Surrogate-model predictions

| Formula | Symmetry | System | Method | Result |
|---|---|---|---|---|
| rutile TiO2 | P42/mnm | Sc_Ti-V_O complex | ML-estimated HSE06 | binding energy (positive if they attract) (Fermi level at mid-gap) 0.03 eV |
| bulk 2H-MoS2 | - | Br on S's site next to Zn on Mo's site | surrogate HSE06 | binding energy with the Fermi level at mid-gap 1.23 eV |
| litharge-type SnO | - | first-neighbour pair formed by a single Zr atom replacing Sn and the Cu_i defect | surrogate HSE06 | defect-pair binding energy for Zr_Sn(0) + Cu_i(+1) → Zr_Sn–Cu_i(+1) 0.15 eV |
| cubic BAs | - | C on As's site next to N on As's site | estimated HSE06 | fixed-charge binding energy for C_As(-1) + N_As(0) → C_As–N_As(-1) 0.01 eV |
| HfO2 | Pca21 | Sn on the Hf site beside a C atom occupying an O site | ML-estimated HSE06 | binding energy (positive if they attract) (C_O(-2) + Sn_Hf(0) → C_O–Sn_Hf(-2)) 0.9 eV |
| 4H-SiC | - | extra, interstitial Co atom beside N at a C site | estimated HSE06 | binding energy for E_F pinned at the valence band's top -1.14 eV |
| α-quartz GeO2 | P3121 | In_Ge-S_O pair | ML-HSE06 | binding energy of the 0 complex 1.46 eV |
| ZrSiO4 | I41/amd | nearest-neighbor pair of Cd at a Si site and an Al_Si substitution | estimated HSE06 | binding energy (attraction positive) for Al_Si(-1) + Cd_Si(-2) → Al_Si–Cd_Si(-3) -0.63 eV |
| zinc-blende SiGe | - | nearest-neighbour configuration of an interstitial C atom and the F-on-Ge substitution, an ordered alloy | ML-HSE06 | complex binding energy for total charge +1 3.13 eV |
| alpha-BeO | - | 1NN complex of Li on the Be sublattice with Si on the O sublattice | ML-estimated HSE06 | binding energy (positive if they attract) (Li_Be(-1) + Si_O(0) → Li_Be–Si_O(-1)) 0.39 eV |
| beta-Ga2O3 | C2/m | Cl at a site normally held by O directly beside F at an interstitial site | estimated HSE06 | binding energy for E_F pinned at the conduction band's bottom 0.88 eV |
| zinc-blende InP | F-43m | Cu replacing an In atom paired with Ga in place of one P atom | estimated HSE06 | energy released by the reaction Cu_In(-2) + Ga_P(0) → Cu_In–Ga_P(-2) 0.57 eV |
| C | Fd-3m | nearest-neighbor pair of Te in place of one C atom and Cl on the C site | ML-predicted HSE06 | reaction energy gain for Cl_C(-2) + Te_C(0) → Cl_C–Te_C(-2) 5.17 eV |
| Hf0.5Zr0.5O2 in hafnia's polar orthorhombic form, with Hf and Zr in alternate (001) planes | - | Cd on Hf's site next to a vacancy of Zr | ML-predicted HSE06 | binding energy when E_F lies at the conduction band's bottom -0.87 eV |
| α-quartz SiO2 | P3221 | complex of Sc substituting for Si and a single N interstitial at nearest-neighbour separation | ML-estimated HSE06 | complex binding energy, Sc_Si(-1) + N_i(0) → Sc_Si–N_i(-1) 0.49 eV |
| cubic Sc2O3 | Ia-3 | K on the Sc site beside a Ga atom occupying a Sc site | ML-estimated HSE06 | binding energy with pair and constituents neutral 1.08 eV |
| crystalline InGaZnO4, with Ga and Zn ordered in rows | - | Si in place of one Ga atom next to Ta on the Zn site | ML-HSE06 | binding energy (attraction positive) for Si_Ga(+1) + Ta_Zn(+2) → Si_Ga–Ta_Zn(+3) -0.48 eV |
| wurtzite ZnO | - | Mg_Zn-Mn_Zn complex | surrogate HSE06 | binding energy (positive if they attract) (between neutral defects) 0.02 eV |
| zinc-blende GaAs | F-43m | Sn at a site normally held by Ga immediately neighbouring an extra Na atom between lattice sites | ML-estimated HSE06 | binding energy at E_F = the valence band's top -0.31 eV |
| α-Al2O3 | R-3c | nearest-neighbour pair of interstitial Cl and H at an interstitial site | ML-predicted HSE06 | complex binding energy with E_F at the conduction band's bottom 0.16 eV |
| bixbyite Y2O3 | - | nearest-neighbor pair of substitutional strontium on the yttrium sublattice and nitrogen in place of one oxygen atom | surrogate HSE06 | binding energy for N_O(+4) + Sr_Y(-1) → N_O–Sr_Y(+3) 1.59 eV |
| m-ZrO2 | - | first-neighbour pair formed by one H atom in an interstitial position and the W_Zr substitutional defect | ML-predicted HSE06 | binding energy, neutral complex from neutral partners 1.61 eV |
| α-GaN | - | F_N-Cl_i complex | estimated HSE06 | reaction energy gain for F_N(+2) + Cl_i(+1) → F_N–Cl_i(+3) -0.68 eV |
| 2H-WSe2 | - | Al_W-Li_W pair | estimated HSE06 | binding energy (attraction positive) for Al_W(-1) + Li_W(-1) → Al_W–Li_W(-2) 0.79 eV |
| germanium | - | substitutional Al on the Ge site immediately neighbouring an interstitial Na atom | surrogate HSE06 | pair binding energy (Al_Ge(-1) + Na_i(+1) → Al_Ge–Na_i(0)) 0.38 eV |
| bulk hexagonal BN | - | Ga replacing a B atom next to a S atom occupying a N site | estimated HSE06 | charge-neutral pair binding energy 1.63 eV |
| rutile SnO2 | - | substitutional Ba on the Sn sublattice paired with W in place of one Sn atom | ML-estimated HSE06 | pair binding energy for a Fermi level at the conduction band's bottom 1.45 eV |
| silicon | - | Ge_Si-Re_Si complex | ML-predicted HSE06 | binding energy (positive if they attract) (Ge_Si(0) + Re_Si(+3) → Ge_Si–Re_Si(+3)) 0.04 eV |
| wurtzite AlN | P63mc | zinc at an aluminum site beside lanthanum replacing an aluminum atom | ML-predicted HSE06 | binding energy (positive if they attract) (between neutral defects) 0.5 eV |
| B1 MgO | - | interstitial Cl next to interstitial N | ML-estimated HSE06 | binding energy with the Fermi level at the valence band's top -0.42 eV |
| hexagonal La2O3 | - | H interstitial adjacent to La at an interstitial site | ML-predicted HSE06 | binding energy, neutral complex from neutral partners 3.72 eV |
| zinc-blende GaP | - | Re on Ga's site next to interstitial Cu | ML-predicted HSE06 | association energy for Re_Ga(-1) + Cu_i(+1) → Re_Ga–Cu_i(0) 0.84 eV |